Q: What does ML-r²SCAN+rVV10 give for AlZr3Ge2Te3 (P3m1)?
A: The modulus of rigidity is 33.9 GPa.

Task: estimate the ML-r2SCAN meta-GGA result for amorphous Al63C32La5 oxide (remark: a learned potential made the glass).
Answer: static relative permittivity ε_r 8.0

Task: estimate the ML-r²SCAN with HSE06's shift result for a-SiO2-GeO2-Al2O3-B2O3 (28.4 mol% GeO2, 7.4 mol% Al2O3 and 6.2 mol% B2O3, balance SiO2) (remark: a learned potential made the glass; this method failed a lab check).
Answer: predicted optical band gap E_g from the Tauc plot 5.76 eV

Task: estimate the ML-r²SCAN+rVV10 result for amorphous Ta88Te12 oxide (remark: a learned potential made the glass).
Answer: density 7.24 g/cm^3

Q: What does ML-r²SCANh give for Sr4ScHO5 (R-3m)?
A: The predicted bandgap energy is 4.73 eV.

Task: estimate the ML-r²SCAN+rVV10 result for C14H17IN2SeS2 (P-1).
Answer: predicted bandgap energy 2.48 eV

Task: estimate the ML-r2SCAN meta-GGA result for PPd15B8 (Cmc2_1).
Answer: modulus of rigidity 45.0 GPa

Q: What does ML-r2SCAN meta-GGA give for the (101) NbRhAl surface (Pnma)?
A: The E_vac − E_F is 4.36 eV.

Task: estimate the ML-r2SCAN meta-GGA result for Bi solute in Ru at 400 K.
Answer: grain-boundary segregation free energy ΔG_seg -1.08 eV

Task: estimate the ML-HSE06+SOC result for the Al0.125In0.875P–In0.375Al0.625As0.4375Sb0.5625 heterointerface, coherently strained to (001)-oriented GaSb (remark: this method failed a lab check).
Answer: conduction band discontinuity ΔE_c (positive if higher in In0.375Al0.625As0.4375Sb0.5625) 0.51 eV

Task: estimate the ML-r2SCAN meta-GGA result for LaBe2Al5O11 (F222).
Answer: CBM effective mass 0.75 m_0

Task: estimate the ML-r²SCAN+rVV10 with HSE06 band edges result for a F dopant on a S site in InSiPS (Cmc2_1) (under the most favorable growth conditions for the defect) (remark: further charges may be stable).
Answer: formation energy for E_F in the middle of the band gap 1.19 eV

Q: What does ML-HSE06+SOC give for the Zn0.875Mg0.125O–Ga0.75Al0.25N heterointerface, coherently strained to (0001)-oriented ZnO (remark: this method failed a lab check)?
A: The conduction band discontinuity ΔE_c (positive if higher in Al0.25Ga0.75N) is 0.42 eV.

Task: estimate the ML-r2SCAN meta-GGA result for K2Pt8Ge (Amm2).
Answer: ω_p 3.34 eV

Q: What does ML-r²SCAN+rVV10 give for Ca3NbP4 (Pnma)?
A: The E_form is -1.12 eV atom⁻¹.

Q: What does ML-r²SCAN+rVV10 with HSE06 band edges give for K(110) on SiC(11−20) (4H structure)?
A: The barrier height Φ_Bn is 1.35 eV.

Task: estimate the ML-r²SCAN+rVV10 result for P-3m1 MgBe2N2(10-11) on Fm-3m PoO2(110) (remark: this method failed a lab check).
Answer: ideal work of separation (W_sep) 1.06 J/m^2

Q: What does ML-r²SCAN+rVV10 give for a-B0.53H0.47 (2.707 g/cm3) (remark: a learned potential made the glass)?
A: The per-atom formation energy is 0.18 eV atom⁻¹.

Q: What does ML-r²SCAN+rVV10 give for the (010) CuSn2Sb3 surface (Cm)?
A: The E_vac − E_F is 4.54 eV.

Task: estimate the ML model of a learned potential result for amorphous As45S7Si9Se22Te17.
Answer: density 4.19 g/cm^3

Q: What does ML-r²SCAN+rVV10 give for a-Si0.42B0.58 (2.601 g/cm3) (remark: a learned potential made the glass)?
A: The per-atom formation energy is 0.29 eV atom⁻¹.

Q: What does ML-r2SCAN meta-GGA give for Cl in Al at 700 K?
A: The grain-boundary segregation free energy ΔG_seg is -1.40 eV.

Task: estimate the ML-r2SCAN meta-GGA result for the (110) ordered Sr0.5Ba2.5Si surface (Immm).
Answer: E_vac − E_F 2.14 eV

Q: What does ML-r²SCAN with HSE06's shift give for a-Ge34Se34Sb32 (remark: a learned potential made the glass; this method failed a lab check)?
A: The predicted optical band gap E_g from the Tauc plot is 0.43 eV.

Task: estimate the ML-r2SCAN meta-GGA result for Fe3Sc5O12 (Ia-3d) (at a temperature of 300 K).
Answer: lattice thermal conductivity κ_pure of isotopically pure material 4.1 W/m-K

Task: estimate the ML-r2SCAN meta-GGA result for a dilute Cu solute in Ti (P6_3/mmc).
Answer: enthalpy of solution from the pure element 0.38 eV

Task: estimate the ML-r2SCAN meta-GGA result for Cu3Ca2InAl5 (Aem2).
Answer: predicted bandgap energy 0.00 eV

Task: estimate the ML-r²SCAN+rVV10 result for Rb3Os2Cl9 (P6_3/mmc).
Answer: hole effective mass m_h* 4.8 m_0

Q: What does ML-r²SCAN+rVV10 give for Ba2SnBiSb (Pmmn)?
A: The predicted bandgap energy is 0.00 eV.

Q: What does ML-HSE06+SOC give for the InAs–GaSb0.8125As0.1875 heterointerface, coherently strained to (001)-oriented GaAs (remark: this method failed a lab check)?
A: The valence band discontinuity ΔE_v (positive if higher in InAs) is -0.60 eV.

Task: estimate the ML-r²SCAN+U result for Sr2HfMoO6 (P21/c).
Answer: CBM effective mass 1.14 m_0

Q: What does ML-r2SCAN meta-GGA give for K8La7Th14NbO45 (P-1)?
A: The predicted bandgap energy is 3.76 eV.